Neural-network predictions for known or invented materials (not simulated directly).

compound & space group & case & functional & remark & result \\
\hline
Ga3Hf–a-HfO2 interface & - & - & ML-r²SCAN & a learned potential made the glass & work per unit area to separate the interface without relaxation 1.20 J/m2 \\
Be2SnSiP4 & I-4 & P vacancy, in the growth that favours it most & ML-r2SCAN with HSE06 band edges & further charges may be stable & defect formation energy at mid-gap 2.02 eV \\
NiPt2InSi2 & Fmmm & - & ML-r²SCAN & - & rigidity modulus 47.0 GPa \\
a-Si–C–N (17 at.% Si, 40 at.% C and 43 at.% N, density 2.348 g/cm³) & - & - & ML-r2SCAN+rVV10 & a learned potential made the glass & elastic modulus (E) 167 GPa \\